{"compound": "Re", "space_group": "P63/mmc", "system": "dilute Ir solute", "method": "ML-r2SCAN meta-GGA", "solution energy E_sol (elemental solute reference) [eV]": -0.68}
{"compound": "MgZnTeSe", "space_group": "R3m, No. 160", "system": "europium dopant on a magnesium site, in the growth that favours it most", "method": "ML-r2SCAN with HSE06 band edges", "remark": "further charges may be stable", "formation energy (EF = Eg/2) [eV]": 1.24}
{"compound": "Ga₂HgO₄", "space_group": "C2/m, No. 12", "method": "ML-r2SCAN, without spin-orbit coupling, over all directions", "conduction-band effective mass [m_e]": 0.31}
{"compound": "Ba₃NiRu₂O₉", "space_group": "P6₃/mmc, No. 194", "system": "(101̄0) face, from the bulk band edges", "method": "ML-r2SCAN+U", "IP [eV]": 4.20}
{"compound": "glassy Te-Se-Ge (36 at.% Se and 15 at.% Ge, balance Te)", "method": "ML-r2SCAN+rVV10", "remark": "a learned potential made the glass", "density [g/cc]": 5.01}
{"compound": "Hf3Cr3O", "space_group": "Fd-3m", "system": "(311) surface", "method": "ML-r2SCAN+rVV10", "surface energy [J/m^2]": 2.43}
{"compound": "cubic Ni₃B₇O₁₃Cl", "system": "(331) face, from the bulk band edges", "method": "ML-HSE06 hybrid DFT", "IP [eV]": 8.49}
{"compound": "Rb₃CuO₂F₂", "space_group": "Cmmm, No. 65", "method": "ML-r2SCAN meta-GGA", "effective mass of holes [m_e]": 5.0}
{"compound": "SrBi₂O₄(100) (C2/m) grown on SnWO₄(010) (Pnna)", "method": "ML-r2SCAN+rVV10", "remark": "this method failed a lab check", "work of separation [J/m^2]": 0.31}
{"compound": "Cs₄Tl₂Ti₂O₇", "space_group": "P2₁/c, No. 14", "system": "(111̄) face", "method": "ML-r2SCAN meta-GGA", "surface energy [J/m^2]": 0.23}
{"compound": "Mg₆Zn₂CoPt₉", "space_group": "Pnma, No. 62", "method": "ML-r2SCAN meta-GGA", "E_f [eV atom⁻¹]": -0.76}
{"compound": "LiCr₄Se₅", "space_group": "I4/m, No. 87", "method": "ML-r2SCAN meta-GGA", "E_f [eV atom⁻¹]": -0.85}